Ba2PdMoO6 (C2/m, #12); ML-DFT-r2SCAN; hole effective mass: 3.1 m_e
Ca3Pa2CdSb2S9O3 (R3m, #160); ML-DFT-r2SCAN; hole effective mass: 1.5 m_e
LuYO2F2 (R3m); ML-DFT-r2SCAN; hole effective mass: 2.5 m_e
C9H13Cl2CuN3 (P1, #1); ML-r2SCAN+rVV10; hole effective mass: 16 m_e
Li6AgNpO6 (R-3m, #166); ML-DFT-r2SCAN; hole effective mass: 10 m_e
HfGe2Sb4Se8S2 (P-42m); ML-r2SCAN+rVV10; hole effective mass: 0.5 m_e
CsYBeF6 (P1); ML-DFT-r2SCAN; hole effective mass: 18 m_e
Mg3O2S (Pmm2, #25); ML-r2SCAN+rVV10; hole effective mass: 1.3 m_e
Gd3Au3CO11 (P-1); ML-DFT-r2SCAN; hole effective mass: 5 m_e
CeCuPuO6 (P-31c, #163); ML-r2SCAN+U; hole effective mass: 5 m_e
PO3F (P31, #144); ML-r2SCAN+rVV10; hole effective mass: 11 m_e
CsPdF4 (P21/c, #14); ML-DFT-r2SCAN; hole effective mass: 2.7 m_e
K3In(BO3)2 (P21/c, #14); ML-DFT-r2SCAN; hole effective mass: 7 m_e
KNO3 (nitrate of potash) (Pbca, #61); ML-DFT-r2SCAN; hole effective mass: 12 m_e
MgIn11W12O48 (Amm2, #38); ML-r2SCAN+rVV10; hole effective mass: 7 m_e
GeSb2O7 (P42/m); ML-r2SCAN+rVV10; hole effective mass: 4 m_e
Ba4Hf3Zr3O19 (Immm); ML-r2SCAN+rVV10; hole effective mass: 2.5 m_e
Cs2SrLa2ZrTe2O11 (R-3m); ML-DFT-r2SCAN; hole effective mass: 1.6 m_e
C5H6BiCl4N (Cc, #9); ML-r2SCAN+rVV10; hole effective mass: 4 m_e
Ba4PbS5 (I4); ML-r2SCAN+rVV10; hole effective mass: 1.5 m_e
Ti2Pd2InBi (I-42d, #122); ML-DFT-r2SCAN; hole effective mass: 1.4 m_e
Pb3WN4 (I-43m, #217); ML-HSE06 with spin-orbit coupling where it matters, averaged at 300 K, over all directions; average hole effective mass (HSE06): 0.8 m_e
Mn4Nb4P2SeN12 (I-43m); ML-DFT-r2SCAN; hole effective mass: 4 m_e
CsAsP2Se7 (C2); ML-DFT-r2SCAN; hole effective mass: 1.8 m_e
SrLaMgFeO6 (R3); ML-r2SCAN+rVV10; hole effective mass: 2.6 m_e
Rb3SeS2 (Immm); ML-r2SCAN+rVV10; hole effective mass: 2.7 m_e
CsLiSeO3·2H2O (Cm, #8); ML-DFT-r2SCAN; hole effective mass: 5 m_e
Mn2CrSbO6 (P21/c, #14); ML-r2SCAN+U; hole effective mass: 5 m_e
Cs9PTe3 (Pm-3m); ML-r2SCAN+rVV10; hole effective mass: 2.0 m_e
Li6MgO4 (F-43m); ML-DFT-r2SCAN; hole effective mass: 3 m_e
BaAgBiSe3 (Cmcm, #63); ML-r2SCAN+rVV10; hole effective mass: 1.0 m_e
Mn2AgGeP2O10 (P21/c, #14); ML-r2SCAN+U; hole effective mass: 13 m_e